Values estimated by a neural network for real and hypothetical materials (not first-principles results).

Task: estimate the ML-r2SCAN result for a (112)-oriented Hf2Co2Zn surface (Immm, #71).
Answer: adsorption energy of S by r2SCAN -2.93 eV

Q: What does ML-r2SCAN give for the (010) surface of Ag2GeO3 (Imm2)?
A: The adsorption energy of CH3 by r2SCAN is 0.66 eV.

Task: estimate the ML-RPBE result for a (100)-oriented Zn2MnTa2O8 surface (C2/c, #15).
Answer: adsorption energy of S by RPBE 0.69 eV

Task: estimate the ML-RPBE result for a (001)-oriented Y4InTe3 surface (I4/mmm, #139).
Answer: adsorption energy of C by RPBE 2.96 eV

Q: What does ML-r2SCAN give for a (111)-oriented VZn2Al surface (P4/mmm, #123)?
A: The adsorption energy of H by r2SCAN is -0.76 eV.

Q: What does ML-RPBE give for a (111)-oriented IrPd5Si surface (P4/mmm, #123)?
A: The adsorption energy of H by RPBE is -0.49 eV.

Task: estimate the ML-RPBE result for a (102)-oriented YGeGa surface (P4/nmm, #129).
Answer: adsorption energy of COOH by RPBE -0.94 eV

Task: estimate the ML model of the study of adsorption in HSE06 (starting from r²SCAN's structures) result for a (001)-oriented YV3O9 surface (C2/c, #15).
Answer: adsorption energy of OH by HSE06 1.98 eV

Task: estimate the ML model of the study of adsorption in HSE06 (starting from r²SCAN's structures) result for a (110)-oriented ThOs2 surface (Fm-3m, #225).
Answer: adsorption energy of H by HSE06 -0.95 eV

Q: What does ML-RPBE give for a (110)-oriented YCu3Zn2 surface (Cmmm, #65)?
A: The adsorption energy of H by RPBE is -0.48 eV.

Task: estimate the ML model of the study of adsorption in HSE06+D4 (starting from r²SCAN's structures) result for a (101)-oriented Ti4CdHg3Ir12Se32 surface (Pmmm, #47).
Answer: adsorption energy of H by HSE06+D4 -0.73 eV

Task: estimate the ML-r2SCAN result for the (621) surface of NiRhSb4 (C2/m).
Answer: adsorption energy of O by r2SCAN 1.01 eV

Task: estimate the ML-RPBE result for a (100)-oriented RhSe2 surface (Pa-3, #205).
Answer: adsorption energy of N by RPBE 2.22 eV

Task: estimate the ML-r2SCAN result for a (110)-oriented Cr2FeCu surface (Fm-3m, #225).
Answer: adsorption energy of H by r2SCAN -0.76 eV

Task: estimate the ML model of the study of adsorption in HSE06 (starting from r²SCAN's structures) result for the (010) surface of Li2Cu2O3 (Pnnm).
Answer: adsorption energy of CO by HSE06 -0.59 eV

Task: estimate the ML-RPBE result for a (130)-oriented SrAgZn2Al surface (Imm2, #44).
Answer: adsorption energy of O by RPBE -1.53 eV

Q: What does ML-r2SCAN give for a (100)-oriented Mn3Ru surface (Pm-3n, #223)?
A: The adsorption energy of O by r2SCAN is -1.58 eV.

Task: estimate the ML-RPBE result for a (111)-oriented Nb6IrSn surface (Pm-3, #200).
Answer: adsorption energy of H by RPBE -0.89 eV

Q: What does ML-r2SCAN give for the (111) surface of PaMgRh2 (Fm-3m)?
A: The adsorption energy of HCOO by r2SCAN is -3.07 eV.

Q: What does ML-RPBE give for a (111)-oriented Ge5Se surface (C2/m, #12)?
A: The adsorption energy of S by RPBE is -0.35 eV.

Q: What does ML-r2SCAN give for the (112) surface of Zn11In (I41/amd)?
A: The adsorption energy of OH by r2SCAN is -0.48 eV.

Q: What does an ML model of the study of adsorption in HSE06 (starting from r²SCAN's structures) give for a (10-1)-oriented Ta6N5 surface (C2/m, #12)?
A: The adsorption energy of H by HSE06 is -0.47 eV.

Q: What does ML-RPBE give for a (110)-oriented VTi4S4 surface (I4/m, #87)?
A: The adsorption energy of H by RPBE is 0.08 eV.

Q: What does ML-RPBE give for the (11-21) surface of HfRhGa (P-62m)?
A: The adsorption energy of N by RPBE is -1.03 eV.